* Sr3Ir (space group Cmcm), (100) surface: ML-r2SCAN+rVV10 surface energy 0.5 J/m2